Estimates for ideal, clean interfaces

formula & theory & remark & interfacial work of separation [J/m2] \\
\hline
tantalum disulfide (0001)/ScAlN$_{2}$ (110) [wurtzite (10-10)] interface & estimated r2SCAN+rVV10 & this method failed a lab check: work of separation & 0.84 \\
titanium trialuminide (112)/tin tungstate (010) interface & estimated r2SCAN+rVV10 & this method failed a lab check: work of separation & 0.91 \\
silver subfluoride (10$\bar{1}$0)/chrome carbide (100) interface & estimated r2SCAN+rVV10 & - & 2.77 \\
barium (110) on a Sn-terminated zirconium tin carbide (0001) substrate & estimated r2SCAN+rVV10 & this method has passed no lab check, and failed one on pairs that react & 2.13 \\
Ti$_{6}$Ge$_{5}$ (010)/VRh$_{3}$ (110) interface & estimated r2SCAN+rVV10 & - & 4.91 \\
strontium pyroniobate (010)/magnesium silicide (110) interface & estimated r2SCAN+rVV10 & - & 0.72 \\
VIr$_{3}$ (100)/BaCu$_{2}$O$_{2}$ (001) interface & estimated r2SCAN+rVV10 & this method failed a lab check: work of separation & 2.06 \\
I4/mmm Pt2Si(100) on R-3m PdCoO2(0001) & estimated r2SCAN+rVV10 & - & 4.21 \\
barium hexafluorosilicate (10$\bar{1}$0)/copper indium diselenide (110) interface & estimated r2SCAN+rVV10 & - & 0.19 \\
tantalum monoboride (001)/CaAg (010) interface & estimated r2SCAN+rVV10 & - & 1.99 \\
pentamolybdenum trisilicide (100)/ditantalum silicide (101) interface & estimated r2SCAN+rVV10 & - & 4.55 \\
palladium ditelluride (0001)/vanadium dihydride (111) interface & estimated r2SCAN+rVV10 & - & 1.04 \\
RuAl$_{2}$ (001)/CaGa$_{2}$As$_{2}$ (10$\bar{1}$4) interface & estimated r2SCAN+rVV10 & - & 1.45 \\
CuAl (001)/copper diselenide (010) interface & estimated r2SCAN+rVV10 & - & 1.56 \\
Nb$_{4}$AlC$_{3}$ (0001)/lanthanum ferrite (110) interface & estimated r2SCAN+rVV10 & this method failed a lab check: work of separation & 2.21 \\
Cmcm ScSi(111) on Cmcm VB(010) & estimated r2SCAN+rVV10 & - & 3.64 \\
Fm-3m LaTe(100) on Fm-3m Au(100) & estimated r2SCAN+rVV10 & - & 1.87 \\
titanium monoxide (201)/KYS$_{2}$ (10$\bar{1}$4) interface & estimated r2SCAN+rVV10 & this method failed a lab check: work of separation & 1.23 \\
magnesium hydride (110)/aluminum antimonide (100) interface & estimated r2SCAN+rVV10 & - & 0.94 \\
manganese(II) fluoride (100)/potassium magnesium fluoride (110) interface & estimated r2SCAN+rVV10 & - & 0.95 \\
SrHg (111)/Ta$_{2}$Ni (110) interface & estimated r2SCAN+rVV10 & - & 2.51 \\
cerium (001) on a ditantalum silicide (101) substrate & estimated r2SCAN+rVV10 & this method has passed no lab check, and failed one on pairs that react & 3.13 \\
KTbS$_{2}$ (10$\bar{1}$4)/cadmium tin arsenide (110) interface & estimated r2SCAN+rVV10 & - & 0.49 \\
TbMg (111)/zirconium dodecaboride (111) interface & estimated r2SCAN+rVV10 & - & 4.19 \\
Pm-3n V3Ge(111) on R-3m Ba3V2O8(0001) & estimated r2SCAN+rVV10 & this method failed a lab check: work of separation & 1.04 \\
Fm-3m Pd(100) on Ccce AuSn4(001) & estimated r2SCAN+rVV10 & - & 3.32 \\
tungsten disilicide (101)/calcium molybdate (101) interface & estimated r2SCAN+rVV10 & this method failed a lab check: work of separation & 0.8 \\
Cu$_{3}$Al (001)/NbGa$_{3}$ (112) interface & estimated r2SCAN+rVV10 & - & 2.78 \\
scandium oxide (100)/SrCaSn (100) interface & estimated r2SCAN+rVV10 & - & 1.97 \\
PrHg (110)/CaMg$_{2}$Bi$_{2}$ (10$\bar{1}$1) interface & estimated r2SCAN+rVV10 & this method failed a lab check: work of separation & 1.06 \\
sodium (111)/silver cobalt oxide (0001) interface & estimated r2SCAN+rVV10 & this method failed a lab check: work of separation & 3.02 \\
I41/amd Mo2N(100) on Fm-3m Fe3Al(100) & estimated r2SCAN+rVV10 & - & 5.34 \\